These calculated values have been blurred a little, so none is exact.

In approximate HSE06, the pairing energy (> 0 is attractive) for (P_Si-O_i)[1−] formed from P_Si[1+] + O_i[2−] associated with P on Si's site next to interstitial O in β-Si3N4 (P63/m) (remark: the host may rearrange around O_i(-2)) is about 1.77 eV.
Approximate r2SCAN+rVV10 | monolayer HfS2 on PtTe2 | work per unit area to rigidly separate the interface | 0.32 J/m2
With approximate r2SCAN with HSE06 band edges, the n-type Schottky barrier height for VSi2 deposited on Si(110), with interfacial Ga (remark: this method failed its lab check) is 0.90 eV.
Q: What is the approximate HSE06 pairing energy (> 0 is attractive) for neutral defects for the Na–vacancy complex (Na_Sr–V_O) in tetragonal strontium titanium trioxide (remark: sensitive to the host's soft mode; the perfect host can distort, which the reference lacks)? A: 2.97 eV.
The approximate HSE06 functional places the pairing energy (> 0 is attractive) for (Al_Si-Mg_Si)[2−] formed from Al_Si[1−] + Mg_Si[1−] for the Al–Mg complex (Al_Si–Mg_Si) in quartz (silicon(IV) oxide) (P3221) at -0.43 eV.
Our approximate r2SCAN (VASP, relaxed, spin orbit: False) estimate of the ΔSBH for electrons for In substituting for Si in atomic layer 3 of the interface between amorphous Ti0.50Si0.50 and Si (site 4, coordinated by 1 Ti and 4 Si, sample 5) is about 0.09 eV.
The ΔEm ([1 0 0] direction) for Na_i migration in ordered ferroelectric Hf0.5Zr0.5O2 (q=+1), according to approximate r2SCAN, is about 2.16 eV.
In the case of Ca_i migration in 4H-carborundum (q=+2), the migration barrier within the (0 0 1) plane from approximate r2SCAN is about 3.38 eV.
Q: What is the approximate r2SCAN+rVV10 W_sep for cubic RuSi(110)/cubic GaAs(110)? A: about 2.27 J/m2.
Applied to the S–vacancy complex (S_Ge–V_Ge) in diamond-cubic germanium, approximate HSE06 gives the pairing energy (> 0 is attractive) for (S_Ge-V_Ge)[1−] formed from S_Ge[1+] + V_Ge[2−] as 1.9 eV.
For a system consisting of P-6m2 WC(10-10) on Fdd2 PdF4(010) (remark: this method failed a lab check: a barrier's change between two metals on one substrate), the approximate r2SCAN+rVV10 with HSE06 band edges p-type Schottky barrier height is about 2.0 eV.
Approximate r2SCAN puts the dopant–vacancy binding energy (positive for a bound pair) for vacancy-mediated Si diffusion on the Al sublattice in fcc aluminium at 0.0 eV.
Within the approximate r2SCAN+rVV10 with HSE06 band edges approximation, the n-type Schottky barrier height for P-3m1 PdTe2(0001) on P-3m1 CaZn2P2(0001) (remark: this method failed a lab check: a barrier's change between two metals on one substrate) takes the value about 1.33 eV.
The value we adopt for the approximate HSE06 dopant energy on the Al sublattice deep inside AlAs, relative to the primary interface site of In_Al or In_Ga at the AlAs/GaAs(001) interface (areal density 1.56 × 10¹⁴ cm⁻²) is about -0.03 eV.
